Li2ZnF4 (Imma)
functional: ML-r2SCAN
electron effective mass for density of states calculations: 0.6 m0